Neural-network predictions for materials that may not exist

Compound; Functional; Remark; Work of separation per unit area [J m⁻²]
Ca2Ge(001) on rhombohedral LaAlO3(01-12); ML-r²SCAN+rVV10; this method failed a lab check; 1.7
cubic CdSe(110) on PtGeSe(100); ML-r²SCAN+rVV10; this method failed a lab check; 0.9
BaAg2(011) on AlInAs2(100) [zincblende (110)]; ML-r²SCAN+rVV10; this method failed a lab check; 1.1
NbSi2(10-11) on TaSe3(10-2); ML-r²SCAN+rVV10; this method failed a lab check; 0.9
Fm-3m Au(111) on P4/nmm BiOF(001); ML-r²SCAN+rVV10; this method failed a lab check; 0.5
ZnGeN2(100) on MgSiN2(100); ML-r²SCAN+rVV10; this method failed a lab check; 4.6
LaPd3(110) on CuInS2(110); ML-r²SCAN+rVV10; this method failed a lab check; 1.9
ZnGeAs2(110) on NdMg2(111); ML-r²SCAN+rVV10; this method failed a lab check; 2.2
ZrTe2(0001) on TbHg(100); ML-r²SCAN+rVV10; this method failed a lab check; 1.9
KErS2(0001) on cubic C(110), coincidence cell 2; ML-r²SCAN+rVV10; this method failed a lab check; 0.4
NdSb(100) on Cu2GeSe3(010); ML-r²SCAN+rVV10; this method failed a lab check; 0.7
YP(100) on RbErS2(10-14); ML-r²SCAN+rVV10; this method failed a lab check; 0.8
V2O5(001) on cubic TaN(100), coincidence cell 2; ML-r²SCAN+rVV10; this method failed a lab check; 2.8
CaMoO4(001) on RuO2(110); ML-r²SCAN+rVV10; this method failed a lab check; 1.0
ZnSe(110) on trigonal GeO2(10-11); ML-r²SCAN+rVV10; this method failed a lab check; 0.8
CuAu(101) on LaCuOSe(102); ML-r²SCAN+rVV10; this method failed a lab check; 1.2